Calculated results with some random noise added

Compound; Symmetry; System; Theory; Remark; Result
crystalline InGaZnO4, with Ga and Zn ordered in rows; -; complex of Sn in place of one Ga atom and a V_In vacancy; approximate HSE06; "Sn_Ga–v_In(-1) can rearrange into a lower defect; Sn_Ga–v_In(-2) can rearrange into a lower defect; Sn_Ga–v_In can rearrange into a lower defect"; -1/-2 ionization level above the VBM 0.75 eV
monoclinic HfO2; -; nearest-neighbor pair of substitutional Sc on the Hf sublattice and F substituting for O; approximate HSE06; -; (0/-1) level measured from the valence band maximum 6.26 eV
silicon; -; C on Si's site next to interstitial Cl; approximate HSE06; the host may rearrange around C_Si–Cl_i(0); ε(0/-1) above the valence band maximum 1.08 eV
zinc-blende CdTe; F-43m; Ag_Cd-P_Te complex; approximate HSE06; the host may rearrange around Ag_Cd–P_Te(0); location of ε(0/-1) above the valence band edge 0.28 eV
zinc-blende GaAs; -; nearest-neighbour configuration of Cu substituting for Ga and the Ga-on-As substitution; approximate HSE06; Cu_Ga–Ga_As can rearrange into a lower defect; ε(0/-1) referenced to the valence band edge 0.3 eV
4H-SiC; P63mc; empty Si lattice site and a single F interstitial on neighbouring sites; approximate HSE06; v_Si–F_i can rearrange into a lower defect; transition level above valence band (-1/-2) 3.1 eV
wurtzite AlN; P63mc; Be on the Al sublattice with Si at a site normally held by Al as its nearest neighbour; approximate HSE06; -; ε(+1/0) above the valence band maximum 0.65 eV